Rough figures, taken from calculations and perturbed at random.

At the approximate HSE06 level, the 3D migration barrier for vacancy-assisted diffusion of substitutional Zn on Mg sites in magnesium oxide (Fm-3m, rock-salt, charge state -2) (remark: 1 of the search's elastic bands or relaxations gave no result, which could hide a lower path) is 2.52 eV.
For an O-site vacancy in hafnium silicate (I41/amd), the metastable (+1/+2) CTL below the CBM at the approximate HSE06 level of theory is 3.81 eV.
Approximate HSE06 predicts the (−1/0) CTL above the VBM for a complex of a C atom occupying an O lattice site and interstitial Li in alpha-quartz silica to be 4.31 eV.
For the unrelaxed interfacial separation energy per unit area of crystalline TiZrC2 deposited on a-HfSiO4, with 4.5 O/nm² at the interface (remark: a learned potential made the glass), approximate r2SCAN yields about 2.4 J/m^2.
The approximate HSE06 result for the (+1/+3) CTL above the VBM of a complex of an As atom occupying a N lattice site and a Zn atom occupying a Ga lattice site in wurtzite gallium nitride (P63mc) (remark: As_N–Zn_Ga(+3) can rearrange into a lower defect; As_N–Zn_Ga can rearrange into a lower defect) is about -0.12 eV.
Approximate r²SCAN+rVV10 with HSE06 band edges puts the barrier height for holes going from HfS2 to WTeSe for a WTeSe/HfS2 van der Waals heterostructure (remark: this method failed a lab check: barrier for holes) at about -1.4 eV.
Our approximate r²SCAN+rVV10 with HSE06 band edges estimate of the barrier height for holes going from PtSSe to PbI2 for a PbI2/PtSSe van der Waals heterostructure (remark: this method failed a lab check: barrier for holes) is 0.6 eV.
Approximate r2SCAN upper bound to the energy barrier for 2D migration in the (0 0 1) plane for K migration by the interstitial mechanism in InGaAs2 (P-4m2, ordered zinc-blende, charge +1): about 1.4 eV.
If approximate r2SCAN is used for vacancy-assisted diffusion of substitutional Ag on Mo sites in molybdenum (Im-3m, bcc), the resulting maximum saddle-point energy of jumps in which the solute moves is about 0.88 eV.
Using approximate HSE06 + SOC, we find that the segregation energy relative to the bulk for P for Si in plane 1 (site 1, with 2 Ge and 2 Si as neighbours) at a contact of amorphous Ti0.33(Si,Ge)0.67 on Si0.5Ge0.5, sample 2 is -1.04 eV.
